Machine-learning estimates, not calculations

formula & space group & system & functional & remark & result \\
\hline
SiC & F-43m & vacancy-mediated As_C (V_C partner) in the +1 charge state, 3C & surrogate r2SCAN & - & migration barrier 4.86 eV \\
rock-salt MgO & - & Sr on Mg's site next to a vacancy of Mg & ML-HSE06 & - & pair binding energy (Sr_Mg(+1) + v_Mg(+1) → Sr_Mg–v_Mg(+2)) 1.23 eV \\
polar orthorhombic HfO2 & - & interstitial Co beside substitutional In on the Hf sublattice & estimated HSE06 & - & defect-pair binding energy for In_Hf(0) + Co_i(+3) → In_Hf–Co_i(+3) 0.49 eV \\
alpha-Ge & - & Cu on Ge's site next to Sn on Ge's site & ML-predicted HSE06 & shallow levels aren't counted & -1/-3 level relative to the VBM 0.69 eV \\
Hf0.5Zr0.5O2 in hafnia's polar orthorhombic form, with Hf and Zr in alternate (001) planes & - & vacancy of Hf next to interstitial O & ML-HSE06 & - & binding energy (positive if they attract) (v_Hf(-4) + O_i(0) → v_Hf–O_i(-4)) 1.29 eV \\
2H-MoS2 & P63/mmc & Ag in place of one Mo atom next to Re substituting for Mo & ML-estimated HSE06 & - & binding energy with pair and constituents neutral 1.17 eV \\
wurtzite GaN & P63mc & interstitial H directly beside Cl at a site normally held by N & surrogate HSE06 & - & complex binding energy with E_F at the conduction band's bottom 1.4 eV \\
zinc-blende GaAs & - & Na on Ga's site next to Te on As's site & surrogate HSE06 & - & energy gain upon Na_Ga(-1) + Te_As(+1) → Na_Ga–Te_As(0) 0.67 eV \\
rutile TiO2 & - & La replacing a Ti atom paired with the Ti vacancy & ML-HSE06 & - & binding energy (positive if they attract) (Fermi level at mid-gap) -1.88 eV \\
rutile SnO2 & - & manganese substituting for tin paired with zinc substituting for tin & estimated HSE06 & - & binding energy of the +2 complex 0.78 eV \\
Si2N2O & Cmc21 & Se migration by the interstitial mechanism, orthorhombic, charge +2 & ML-HSE06 & - & rate-limiting migration barrier 0.96 eV \\
wurtzite AlN & - & Hf_Al-Ni_i complex & surrogate HSE06 & - & binding energy for Hf_Al(+1) + Ni_i(+1) → Hf_Al–Ni_i(+2) -0.45 eV \\
α-quartz SiO2 & P3221 & 1NN complex of one C atom in place of a host O atom with one Sc atom in place of a host Si atom & estimated HSE06 & - & binding energy for all-neutral constituents 2.56 eV \\
ZnTe & F-43m & +1 state of interstitial In, zinc-blende & ML-predicted HSE06 & - & diffusion barrier 1.08 eV \\
wurtzite ZnO & - & interstitial Mo in the +3 charge state & ML-predicted r2SCAN & - & migration barrier 1.15 eV \\
β-Ga2O3 & C2/m & vacancy on the Ga site paired with a F interstitial & ML-HSE06 & - & binding energy of the 0 complex 1.86 eV \\